Values estimated by a neural network (not simulated directly)

Calculations on amorphous Ta47Sn34Ga19 oxide with ML-r²SCAN+rVV10 (remark: a learned potential made the glass) yield a Young's modulus E of 106 GPa.
Calculations on Nb(110) on PtCoO2(01−12) (delafossite structure) with ML-r²SCAN+rVV10 (remark: this method failed a lab check) yield an ideal work of separation of 3.99 J m⁻².
Calculations on a crystalline Y/Al2O3 gate stack, interfacial oxygen 7 nm⁻² with ML-r²SCAN (remark: a learned potential made the glass) yield a W_sep (unrelaxed) of 3.25 J m⁻².
Calculations on Cr(110) on Li2SiO3(100) (lithium metasilicate structure) with ML-r²SCAN+rVV10 with HSE06 band edges yield an n-type Schottky barrier of 2.49 eV.
Calculations on the ZrC/3C-SiC(110) metal-semiconductor junction with ML-r²SCAN yield an interface energy per unit area of 2.72 J m⁻².
Calculations on Na(i) in tin sesquioxide (R-3) with an ML model of the study of a defect (r²SCAN+rVV10, against HSE06's band edges, with one trapped carrier's self-interaction removed) (remark: further charges may be stable) yield a mid-gap defect formation energy in the most favourable chemical-potential limit of 0.99 eV.
Calculations on the (100) surface of Ba8IrCu2 (C2/m) with ML-PBEsol yield a work function of 2.39 eV.
Calculations on AuLa5Te4 (C2/m) with ML-PBEsol + spin-orbit coupling yield a ρ(300 K) of 75 uOhm cm.